Crystal  Space group  Method  Result
Nd5AgSe8  I-4, No. 82  ML-r2SCAN+rVV10  shear modulus 29 GPa
Th11Os14Ta4Al2O20  P4/mmm  ML-DFT-r2SCAN  bulk modulus K 226 GPa